Ca$_9$O$_{13}$Se$_3$Sn$_2$ [Aem2, orthorhombic] | ML-r²SCANh | ion-clamped dielectric constant: 4.17
NaLa6Pb [P4/mmm], (111) surface | ML-RPBE | oxygen adsorption energy calculated with the RPBE functional: -3.08 eV
AgCa$_3$Mg$_3$Zn$_2$ [P-62m, hexagonal] | ML-r²SCAN | estimated E$_{gap}$: 0.00 eV
vanadium tetrasulfide (VS$_4$) [C2/c, monoclinic], at 300 K | ML-r²SCAN+rVV10 | lattice thermal conductivity κ$_l$ in the absence of isotopic disorder: 7.0 W m⁻¹ K⁻¹
magnesium germanide (Mg$_2$Ge) [Fm-3m, cubic] | ML-r²SCAN | average linear thermal expansion coefficient at 300 K: 14.8 ppm/°C
Mg3HfO2(BO3)2 [P21/c], (011) surface, from the bulk band edges | ML-HSE06 | ionisation energy: 7.62 eV
Al$_4$Nb$_2$O$_{11}$ [P-1, triclinic] | ML-r²SCAN | ε$_{elec}$ from r2SCAN: 3.85
TaNi2B4Mo [Pnma], neutral B vacancy, B-rich | ML-r²SCAN | E$_f$: 0.82 eV